Estimates for ideal, clean interfaces

| Formula | Theory | Remark | Work of separation [J/m²] |
|---|---|---|---|
| Pm-3m PdCu3 (100) on P-3m1 Ta2C (0001) | estimated r2SCAN+rVV10 | - | 4.8 |
| Pmn2_1 Ag3AsS4 (010) on R-3m TlSbTe2 (0001) | estimated r2SCAN+rVV10 | - | 0.32 |
| P-3m1 Ba5Nb4O15(0001) on C2/c Nb2O5(100) | estimated r2SCAN+rVV10 | - | 0.65 |
| Cmcm Pd3Te2 (010) on I4_1md NbAs (001) | estimated r2SCAN+rVV10 | - | 3.34 |
| Pnnm CrB4(101) on Pm-3m VRh3(100) | estimated r2SCAN+rVV10 | - | 5.11 |
| I4/mmm WSi2 (101) on P6_3/mmc Os (10-10) | estimated r2SCAN+rVV10 | - | 5.22 |
| Pm-3m YbHg (100) on R-3 Mo3Te4 (10-11) | estimated r2SCAN+rVV10 | - | 2.28 |
| Immm K2PtS2(001) on Cmc21 Y3GaO6(110) | estimated r2SCAN+rVV10 | - | 0.9 |
| Pm-3m RuAl(110) on Fm-3m LaTe(100) | estimated r2SCAN+rVV10 | - | 2.09 |
| W(110) on BaSO4(100) (baryte structure) | estimated r2SCAN+rVV10 | this method failed a lab check: a work of adhesion's change between two substrates | 0.74 |
| Cmcm KCuO2 (010) on Pmc2_1 InGaN2 (010) [wurtzite (10-10)] | estimated r2SCAN+rVV10 | - | 0.55 |
| P-6m2 LiPd (0001) on P2_13 RhSi (100) | estimated r2SCAN+rVV10 | - | 2.76 |
| Fd-3m YRh2(111) on I4/mmm TiGa3(001) | estimated r2SCAN+rVV10 | - | 3.12 |
| Pm-3n Nb3Te (110) on F-43m ScNiBi (110) | estimated r2SCAN+rVV10 | this method failed a lab check: work of separation | 3.02 |
| P4_2/n Hf3Ge (100) on Pm-3m ScRh3 (100) | estimated r2SCAN+rVV10 | - | 5.44 |
| P4/mmm TiAlN2 (001) [rock salt (100)] on C2/m Zn2V2O7 (021) | estimated r2SCAN+rVV10 | this method failed a lab check: work of separation | 1.74 |
| P63/mmc Hf(0001) on Pm-3m ScRh3(110) | estimated r2SCAN+rVV10 | - | 5.86 |
| Im-3m Li(111) on Pm-3m YPt3(110) | estimated r2SCAN+rVV10 | - | 3.61 |
| Fm-3m NiSi2 (111) on Fddd Ag2SO4 (001) | estimated r2SCAN+rVV10 | this method failed a lab check: work of separation | 1.37 |
| Fm-3m Ag (110) on R-3m RbLuO2 (10-14) | estimated r2SCAN+rVV10 | this method failed a lab check: work of separation | 0.63 |
| R-3m Ba3Nb2O8 (0001) on P6_3mc AlN (10-10) | estimated r2SCAN+rVV10 | - | 1.74 |
| P-6m2 NbN (10-10) on Cmc2_1 Rb2S3 (010) | estimated r2SCAN+rVV10 | this method failed a lab check: work of separation | 0.57 |
| Fm-3m Ir2P (110) on P2_1/m PbTi3O7 (100) | estimated r2SCAN+rVV10 | this method failed a lab check: work of separation | 0.85 |
| P6_3/mmc Pt2B (10-10) on R-3m Al4C3 (0001) | estimated r2SCAN+rVV10 | this method failed a lab check: work of separation | 2.43 |
| P6/mmm SrPd5 (0001) on I-42d CuBSe2 (103) | estimated r2SCAN+rVV10 | this method failed a lab check: work of separation | 1.88 |
| I4/mmm Bi2O2Se (103) on R-3m RbLaS2 (10-11) | estimated r2SCAN+rVV10 | - | 0.86 |
| F-43m CdSe (111)A on P6_3/mmc WS2 (0001) | estimated r2SCAN+rVV10 | - | 0.27 |
| P6_3/mcm Zr5Si3 (10-11) on Fm-3m SnTe (111) | estimated r2SCAN+rVV10 | this method failed a lab check: work of separation | 2.17 |
| Pnnm NiSb2(010) on Cmcm YSi(001) | estimated r2SCAN+rVV10 | - | 1.42 |
| Fm-3m PbSe (100) on R-3m RbSmS2 (10-14) | estimated r2SCAN+rVV10 | - | 0.72 |
| F-43m ZnS(110) on Pm-3m RbHgF3(110) | estimated r2SCAN+rVV10 | - | 1.12 |
| Fm-3m LaP (100) on Fm-3m CoO (100) | estimated r2SCAN+rVV10 | - | 1.02 |